Estimated by a model fitted to DFT

According to ML-estimated r²SCAN+rVV10, rhombohedral ZnSnF6 (01-12) with an orthorhombic Ta3N5 (001) overlayer has a work of separation of 0.98 J/m².
According to ML-estimated r²SCAN+rVV10, tetragonal AgInS2 (101) with a half-Heusler NbFeSb (110) overlayer has a work of separation of 1.75 J/m².
According to ML-estimated r²SCAN+rVV10, tetragonal ThOS (001) with a hexagonal Pt2Si3 (0001) overlayer (remark: this method failed a lab check: work of separation) has a work of separation of 1.1 J/m².
At the ML-estimated r²SCAN+rVV10 level, tetragonal Sr3SiO5 (110) with a tetragonal ScPO4 (110) overlayer shows a work of separation of 1.22 J/m².
According to ML-estimated r²SCAN+rVV10, P63/mmc Co(0001) on Pnma Sn2S3(001) (remark: this method failed a lab check: work of separation) has a work of separation of 1.46 J/m².
According to ML-estimated r²SCAN+rVV10, hexagonal WSe2 (0001) with a body-centered tetragonal In (110) overlayer (remark: this method failed a lab check: work of separation) has a work of separation of 0.37 J/m².
At the ML-estimated r²SCAN+rVV10 level, I4/mcm Ta2Si(101) on P63/mmc Tm(0001) shows a work of separation of 3.39 J/m².
According to ML-estimated r²SCAN+rVV10, cubic Cs2PtCl6 (110) with a monoclinic TaSe3 (001) overlayer (remark: this method failed a lab check: work of separation) has a work of separation of 0.22 J/m².
According to ML-estimated r²SCAN+rVV10, R-3m MoB2(01-12) on Fm-3m ScSb(100) has a work of separation of 2.08 J/m².
At the ML-estimated r²SCAN+rVV10 level, spinel ZnCr2O4 (100) with a tetragonal SnO (001) overlayer shows a work of separation of 0.85 J/m².
At the ML-estimated r²SCAN+rVV10 level, orthorhombic Cu2SnTe3 (010) with a cubic LaPb3 (110) overlayer shows a work of separation of 1.05 J/m².
At the ML-estimated r²SCAN+rVV10 level, Hf(0001) on N-ended Ti3AlN(001) (antiperovskite structure) (remark: this method has passed no lab check, and failed one on pairs that react) shows a work of separation of 3.71 J/m².
According to ML-estimated r²SCAN+rVV10, Fd-3m LiGa(110) on Im-3m Fe(110) has a work of separation of 2.87 J/m².
According to ML-estimated r²SCAN+rVV10, cubic ZrB12 (100) with a C15 ZrW2 (100) overlayer has a work of separation of 6.13 J/m².
According to ML-estimated r²SCAN+rVV10, R3m NiS(10-11) on P3121 AlPO4(0001) (remark: this method failed a lab check: work of separation) has a work of separation of 0.82 J/m².
At the ML-estimated r²SCAN+rVV10 level, P63/mmc Cd(0001) on F-43m CdTe(110) (remark: this method failed a lab check: work of separation) shows a work of separation of 0.44 J/m².
According to ML-estimated r²SCAN+rVV10, tetragonal TaAs (001) with a cubic V3Sb (111) overlayer has a work of separation of 4.76 J/m².
At the ML-estimated r²SCAN+rVV10 level, Ta (110) on MoB (112) (α-MoB structure) (remark: this method has passed no lab check, and failed one on pairs that react) shows a work of separation of 5.08 J/m².
At the ML-estimated r²SCAN+rVV10 level, P63/mmc Cd(0001) on F-43m BeSe(100) (remark: this method failed a lab check: work of separation) shows a work of separation of 0.49 J/m².
According to ML-estimated r²SCAN+rVV10, I4/mcm TiSb2(101) on Pm-3m Na3OCl(100) (remark: this method failed a lab check: work of separation) has a work of separation of 1.38 J/m².
According to ML-estimated r²SCAN+rVV10, orthorhombic Sc2Se3 (001) with an antifluorite Mg2Si (111) overlayer has a work of separation of 0.65 J/m².
At the ML-estimated r²SCAN+rVV10 level, cubic RbBr (100) with a tetragonal TiGa3 (101) overlayer (remark: this method failed a lab check: work of separation) shows a work of separation of 0.37 J/m².
At the ML-estimated r²SCAN+rVV10 level, cubic PbSe (110) with an orthorhombic Cu2SnTe3 (010) overlayer (remark: this method failed a lab check: work of separation) shows a work of separation of 0.71 J/m².
At the ML-estimated r²SCAN+rVV10 level, P63/mmc Ta2AlC(0001) on I4/mcm Zr2Si(101) shows a work of separation of 4.15 J/m².
According to ML-estimated r²SCAN+rVV10, trigonal MgI2 (01-11) with a rhombohedral PtTe (0001) overlayer (remark: this method failed a lab check: work of separation) has a work of separation of 0.25 J/m².
According to ML-estimated r²SCAN+rVV10, tetragonal MoSi2 (110) with a tetragonal CoGa3 (111) overlayer has a work of separation of 2.62 J/m².
According to ML-estimated r²SCAN+rVV10, cubic YPd3 (110) with an orthorhombic TiSi (110) overlayer has a work of separation of 3.48 J/m².
According to ML-estimated r²SCAN+rVV10, rhombohedral Sr3P2O8 (0001) with a fcc Pt (111) overlayer (remark: this method failed a lab check: work of separation) has a work of separation of 0.7 J/m².
According to ML-estimated r²SCAN+rVV10, orthorhombic Pd3Te2 (010) with a tetragonal ZrS (001) overlayer has a work of separation of 0.97 J/m².
At the ML-estimated r²SCAN+rVV10 level, Cmc21 Rb2Se3(010) on P42/nmc Zn3P2(001) shows a work of separation of 0.74 J/m².
According to ML-estimated r²SCAN+rVV10, Ba (110) on N-terminated TaN (11−21) (ε-TaN structure) (remark: this method has passed no lab check, and failed one on pairs that react) has a work of separation of 2.26 J/m².
According to ML-estimated r²SCAN+rVV10, antifluorite Rh2P (100) with a monoclinic Pd7Se2 (10-1) overlayer has a work of separation of 3.22 J/m².